Estimates, from a fitted model

# ML-estimated fundamental gap [electron volts]; ML-estimated relative permittivity
RbYTe4O10, 3.57 19
ZnGdNaTe3 (Cmcm), 1.80 15
Ca3.6Nd0.4Bi3, 0.38 21
Cd0.33Zn0.67Te, 1.98 10
RbCe2Na0.1Cu0.9S4, 1.87 13
Cd0.96Al0.04O, 2.69 18
Si0.25C0.75 (Fd-3m), 3.35 7.5
KNaPr0.96Sm0.04TaO5, 4.52 17
InLi5O4, 4.83 10
YRb2NaI6, 3.70 7.0
Ge0.79TePb0.21, 0.52 90
Hg2AgInSe4, 0.43 17
Cd0.47Zn0.53S, 2.91 9
In0.69Al0.31As0.28Sb0.72 (F-43m), 0.68 15
SnZnCu2OSe3, 1.09 13
Cs2SnCl5.54Br0.46, 4.24 6.4